formula  method  remark  electron barrier from the first layer into the second [eV]
In0.5Ga0.5As/In0.3125Al0.6875As on Ge(110)  ML-HSE06+SOC  this method failed a lab check  0.4
GaAs/GaAs (substrate: GaAs(001))  ML-HSE06+SOC  this method failed a lab check  0.0
SiGe (Ge content 81.25%)/InGaP (In content 43.75%) (substrate: Si0.625Ge0.375(110))  ML-HSE06+SOC  this method failed a lab check  0.2
Ge/ZnS0.5Se0.125Te0.375 (substrate: GaAs(110))  ML-HSE06+SOC  this method failed a lab check  0.3
InGaN (In content 31.25%)/GaN (substrate: GaN(0001))  ML-HSE06+SOC  this method failed a lab check  0.8
AlGaSb (Al content 56.25%)/Al0.6875Ga0.3125P0.125Sb0.875 (substrate: GaSb(001))  ML-HSE06+SOC  this method failed a lab check  -0.1
InAlP (In content 18.75%)/In0.0625Al0.4375Ga0.5As (substrate: GaAs(001))  ML-HSE06+SOC  this method failed a lab check  0.5
ZnCdSe (Zn content 56.25%)/Cd0.875Mg0.125S0.3125Se0.6875 (substrate: ZnTe(001))  ML-HSE06+SOC  this method failed a lab check  -0.1
In0.1875Al0.8125As0.6875P0.3125/GaAsSb (Sb content 6.25%) (substrate: In0.375Ga0.625As(001))  ML-HSE06+SOC  this method failed a lab check  -0.4
InAlP (In content 68.75%)/In0.9375Ga0.0625As0.3125P0.6875 (substrate: InP(001))  ML-HSE06+SOC  this method failed a lab check  -0.6
ZnTe/In0.4375Al0.5625As0.375Sb0.625 (substrate: In0.3125Ga0.6875Sb(001))  ML-HSE06+SOC  this method failed a lab check  -0.5
Zn0.5625Cd0.4375Se/AlAs0.625Sb0.375 on InP(001)  ML-HSE06+SOC  this method failed a lab check  0.7
CdMgTe (Cd content 56.25%)/CdSeTe (Te content 93.75%) (substrate: CdTe(001))  ML-HSE06+SOC  this method failed a lab check  -0.5
GaSb/Ge (substrate: In0.875Ga0.125P(001))  ML-HSE06+SOC  this method failed a lab check  -0.5
AlPSb (Sb content 31.25%)/AlAsP (P content 12.5%) (substrate: In0.25Al0.75P(001))  ML-HSE06+SOC  this method failed a lab check  0.1
AlGaAs (Al content 75%)/InGaAs (In content 75%) (substrate: In0.375Ga0.625As(001))  ML-HSE06+SOC  this method failed a lab check  -0.8
Al0.875Ga0.125P0.125Sb0.875/In0.3125Al0.25Ga0.4375As0.4375Sb0.5625 on InP(001)  ML-HSE06+SOC  this method failed a lab check  -0.2
Ge/GaAs0.6875P0.3125 on Ge(001)  ML-HSE06+SOC  this method failed a lab check  0.1
In0.875Ga0.125As0.375P0.625/AlGaSb (Al content 6.25%) (substrate: InP(001))  ML-HSE06+SOC  this method failed a lab check  0.7
InAlAs (In content 6.25%)/Al0.625Ga0.375As0.5P0.5 (substrate: In0.3125Ga0.6875As(110))  ML-HSE06+SOC  this method failed a lab check  -0.2
In0.125Al0.125Ga0.75As0.625P0.375/AlAs0.75P0.25 on GaAs(001)  ML-HSE06+SOC  this method failed a lab check  -0.2
Hg0.375Zn0.625Te/CdTe on CdTe(110)  ML-HSE06+SOC  this method failed a lab check  0.4
Zn0.0625Cd0.9375Se/In0.75Ga0.25As on InP(001)  ML-HSE06+SOC  this method failed a lab check  -0.1
In0.625Al0.1875Ga0.1875P/In0.5Al0.5As0.875Sb0.125 (substrate: In0.75Al0.25As(001))  ML-HSE06+SOC  this method failed a lab check  -0.1